| crystal | symmetry | system | theory | remark | result |
|---|---|---|---|---|---|
| P63/mmc Ho(10-10) on Cmcm BaPdS2(110) | - | - | ML-r2SCAN+rVV10 with HSE06 band edges | this method failed a lab check; 4f levels left out | n-type Schottky barrier -0.09 eV |
| Nb7 O48 Re8 Sb1 | R-3c | - | ML-r2SCAN | - | bulk elastic modulus 31.4 GPa |
| Cu | Fm-3m | dilute Si solute | ML-r2SCAN | - | solution energy referenced to the solute's elemental chemical potential -0.22 eV |
| LuPd(100) (Pm-3m) on CdSe(10-10) (P63mc) | - | - | ML-r2SCAN+rVV10 with HSE06 band edges | this method failed a lab check | n-type Schottky barrier -0.21 eV |
| Pd(111) (Fm-3m) on HgCdTe2(001) (P-4m2) [zincblende (100)], coincidence cell 2 | - | - | ML-r2SCAN+rVV10 with HSE06 band edges | this method failed a lab check | n-type Schottky barrier -0.16 eV |
| SrCu2O2(100) (I41/amd) with a Si3Ge(112) (P-4m2) [diamond structure (110)] overlayer | - | - | ML-r2SCAN+rVV10 with HSE06 band edges | - | valence-band offset (film minus the substrate) 1.11 eV |
| Y4BiS4 | I4/m | - | ML-r2SCAN | - | plasma energy ħω_p 3.01 eV |
| Sr2B2O5(001) (P21/c) on a BaSnO3(110) (Pm-3m) substrate, coincidence cell 3 | - | - | ML-r2SCAN+rVV10 | this method failed a lab check | interface separation energy 1.31 J/m² |
| Ag1 K2 P1 | Cmcm | - | ML-r2SCAN+rVV10 | - | formation energy per atom -0.43 eV per atom |
| Bi1 In1 S3 | Pm | point defect Bi_S, defect formation energy minimized over growth conditions | ML-r2SCAN+rVV10 with HSE06 band edges | further charges may be stable | formation energy for E_F in the middle of the band gap 0.90 eV |
| ordered Zn0.5Cd0.5S | Pmn21 | point defect S_Zn, defect formation energy minimized over growth conditions | ML-r2SCAN+rVV10 with HSE06 band edges | further charges may be stable | formation energy for E_F in the middle of the band gap 1.94 eV |
| amorphous Al49Si42Y9 oxynitride with 22% N | - | - | ML-r2SCAN | a learned potential made the glass | E_form -2.63 eV per atom |
| CuInS2(101) (I-42d) with an InGaAs2(112) (P-4m2) [zincblende (110)] overlayer | - | - | ML-r2SCAN+rVV10 with HSE06 band edges | - | valence-band offset (film minus the substrate) 0.48 eV |
| TaN(100) (Fm-3m) on ThCu2P2(0001) (P-3m1) | - | - | ML-r2SCAN+rVV10 with HSE06 band edges | this method failed a lab check | n-type Schottky barrier -0.17 eV |
| MgIn2O4 | Pnma | (100) surface | ML-r2SCAN | - | surface energy 1.16 J/m² |
| 83.7ZnO·8.7Al2O3·7.6In2O3 glass | - | - | ML-r2SCAN+rVV10 | a learned potential made the glass | Young's modulus E 97 GPa |